* a-Zr0.53Ga0.26La0.21O1.77: ML-r²SCAN+rVV10 (remark: a learned potential made the glass) density 5.58 g/cm³
* a-Te0.56Se0.25Si0.19: ML-r²SCAN+rVV10 (remark: a learned potential made the glass) density 4.61 g/cm³